Estimates, from a fitted model

For each compound: ML-estimated elastic stiffness constant C33 [GPa]; ML-estimated Debye temperature [K]; ML-estimated enthalpy of formation [eV/atom]
Zr₀.₀₃Hf₀.₉₇O₂: 310, 484, -3.91
Br₆Cl₃Fe₄: 26, 163, -0.93
Ru₀.₃₄Mn₀.₆₆O₂: 450, 616, -1.57
Co0.06Mn0.94CO3: 130, 521, -1.81
FeSi0.8C0.2O3: 180, 531, -2.28
TbNbS4: 140, 292, -1.57
F (space group P6₃/mmc): 11, 156, -0.22
In₀.₈₃Sc₀.₁₇N: 220, 405, -0.41
HoCoNi₂B₂: 330, 495, -0.54
La₂YFe₂S: 100, 231, -0.70
Li₃TlP₄O₁₃: 110, 424, -2.35
Ca₀.₉Yb₀.₁Si₄: 130, 482, -0.22
Mo₅GaB₂: 390, 480, -0.33
ScCo2B2C: 320, 583, -0.51
Ni(HS)2: 44, 311, -0.33
Fe₀.₉₉Mg₀.₀₁NO₃: 90, 379, -0.80
CoSnV₀.₈Cr₀.₂O₆: 230, 485, -1.86
HoN₂: 400, 424, -1.14
Co₀.₁B₂Fe₀.₉: 340, 754, -0.23